To the reader: each result here is what a machine-learned model estimates the named functional would give, not a calculation or measurement. Some random noise has been added.

For Ga substituting for Si where LaGe meets Si(110) (remark: an idealized interface), the energy of segregation (dopant at the optimal interface site minus dopant in the semiconductor) expected from ML-estimated r2SCAN is -1.5 eV.
The ML-estimated r2SCAN value of the segregation energy for the B_Ge substitutional defect at the interface that Ge(110) forms with TaSi2 (remark: an idealized interface) is -0.50 eV.
The ML-estimated r2SCAN value of the bulk-to-interface segregation energy for Ga on a host lattice site at the buried interface of Hf5Si3 (Mn5Si3 type)-covered Ge(111) (remark: an idealized interface) is about -0.35 eV.
This section concerns substitutional Bi at the buried interface of Yb (fcc)-covered Ge(111) (remark: an idealized interface), whose interface segregation energy (referenced to the dopant inside the semiconductor, negative if the best interface site attracts it) in ML-estimated r2SCAN is about -2.4 eV.
